| crystal | functional | remark | work of separation [J m⁻²] |
|---|---|---|---|
| cubic MgPd(110)/cubic Ca3PN(110) | ML-r²SCAN+rVV10 | this method failed a lab check | 1.1 |
| hexagonal HfB2(0001)/tetragonal BiOCl(001) | ML-r²SCAN+rVV10 | this method failed a lab check | 1.4 |
| tetragonal CuGaSe2(110)/cubic Co2MnAl(110) | ML-r²SCAN+rVV10 | this method failed a lab check | 2.2 |
| hexagonal Zr5Si3(10-10)/tetragonal FePt(101) | ML-r²SCAN+rVV10 | this method failed a lab check | 4.2 |
| P-3m1 SrMg2Sb2(0001) on I4mm Pb2ZrTiO6(110) [perovskite (100)] | ML-r²SCAN+rVV10 | this method failed a lab check | 1.4 |
| rhombohedral RbYS2(0001)/orthorhombic BaSi2O5(100) | ML-r²SCAN+rVV10 | this method failed a lab check | 0.7 |
| cubic La2Hf2O7(110)/cubic NiF2(110) | ML-r²SCAN+rVV10 | this method failed a lab check | 1.1 |
| cubic Al(100)/orthorhombic Ta3N5(001) | ML-r²SCAN+rVV10 | this method failed a lab check | 1.8 |
| orthorhombic AlInN2(110) [wurtzite (10-10)]/monoclinic LaVO4(010), lattice match 3 | ML-r²SCAN+rVV10 | this method failed a lab check | 1.3 |
| tetragonal Sn(100)/cubic AlSb(111)B, lattice match 3 | ML-r²SCAN+rVV10 | this method failed a lab check | 0.9 |
| Pa-3 PtAs2(100) on I4/mmm Ba4As2O(001) | ML-r²SCAN+rVV10 | this method failed a lab check | 1.0 |
| Pm-3m BaMoO3(100) on I-42d CuInSe2(101), fit 2 | ML-r²SCAN+rVV10 | this method failed a lab check | 1.0 |
| trigonal SnS2(0001)/cubic AlAs(110) | ML-r²SCAN+rVV10 | this method failed a lab check | 0.2 |
| cubic LiF(100)/cubic IrP3(100) | ML-r²SCAN+rVV10 | this method failed a lab check | 0.2 |
| hexagonal V2GaC(0001)/cubic Li2Se(110) | ML-r²SCAN+rVV10 | this method failed a lab check | 1.5 |
| cubic NdTe(100)/orthorhombic KO(111), lattice match 2 | ML-r²SCAN+rVV10 | this method failed a lab check | 0.2 |